Machine-learning estimates, not calculations

{"compound": "Fm-3m LaS(100) on I4/mmm Na4OI2(001)", "method": "surrogate r2SCAN+rVV10", "remark": "this method failed a lab check: work of separation", "ideal work of separation [J/m²]": 0.3}